Compound & Functional & Unrelaxed separation energy per unit area [J m⁻²] \\
\hline
monolayer BiOBr on a CuZn(110) electrode & ML-r2SCAN+rVV10 & 0.31 \\
monolayer MoSSe (S side down) on an Al(111) electrode & ML-r2SCAN+rVV10 & 0.47 \\
monolayer WSi2N4 on RuAl(110) & ML-r2SCAN+rVV10 & 0.41 \\
monolayer α-In2Se3 (octahedral In down) on a CoSi2(110) electrode & ML-r2SCAN+rVV10 & 2.01 \\
monolayer PtTe2 on HfN(100) & ML-r2SCAN+rVV10 & 1.59 \\
monolayer Bi2Se3 on a Zr(10-10) electrode & ML-r2SCAN+rVV10 & 5.83 \\
monolayer PdSe2 on a Cd(0001) electrode & ML-r2SCAN+rVV10 & 0.52 \\
monolayer WS2 on RhTe2 & ML-r2SCAN+rVV10 & 0.30 \\
monolayer MoTe2 on a CoSi2(110) electrode & ML-r2SCAN+rVV10 & 0.82 \\
monolayer SnS on an As(01-12) electrode & ML-r2SCAN+rVV10 & 0.41 \\
monolayer BiOBr on a Bi(01-12) electrode & ML-r2SCAN+rVV10 & 0.25 \\
monolayer Bi2Se3 on a Ca2N electrode & ML-r2SCAN+rVV10 & 2.79 \\
monolayer InSe on a Cr(110) electrode & ML-r2SCAN+rVV10 & 4.02 \\
monolayer WSSe (Se side down) on Pd(100) & ML-r2SCAN+rVV10 & 1.32 \\
monolayer WS2 on CuZn(110) & ML-r2SCAN+rVV10 & 0.53 \\
monolayer HfSe2 on NiTe2 & ML-r2SCAN+rVV10 & 0.28 \\
monolayer InSe on a RuAl(110) electrode & ML-r2SCAN+rVV10 & 2.50 \\
monolayer arsenene on an IrO2(110) electrode & ML-r2SCAN+rVV10 & 2.10 \\
monolayer BiOCl on a CoSi2(110) electrode & ML-r2SCAN+rVV10 & 0.27 \\
monolayer MoS2 on PdTe2 & ML-r2SCAN+rVV10 & 0.28 \\
monolayer MoSSe (S side down) on an IrTe2 electrode & ML-r2SCAN+rVV10 & 0.32 \\
monolayer PdS2 on a NiSi2(111) electrode & ML-r2SCAN+rVV10 & 1.06 \\
monolayer ZrSe3 on 1T-TaSe2 & ML-r2SCAN+rVV10 & 0.30 \\
monolayer Bi2Te3 on an Au(111) electrode & ML-r2SCAN+rVV10 & 0.75 \\